# Estimates from a network trained on simulations (not simulated directly)

Within ML-r²SCAN+rVV10, a-Cr$_{9}$Se$_{65}$Te$_{26}$ (remark: a learned potential made the glass) is found to have a Young's modulus E of 17.0 GPa.

a-Si$_{0.88}$Al$_{0.12}$O$_{1.94}$ was studied in ML-r²SCAN+rVV10 (remark: a learned potential made the glass), where its Young's modulus E equals 72 GPa.

Within ML-r²SCAN+rVV10, amorphous Hf54Cu21Ti15La10 oxide (remark: a learned potential made the glass) is found to have a Young's modulus E of 123 GPa.

amorphous B$_{9}$Co$_{5}$Fe$_{86}$ alloy was studied in ML-DFT-r2SCAN (remark: a learned potential made the glass; the modulus is about 15% above a fully relaxed glass's), where its Young's modulus E equals 154 GPa.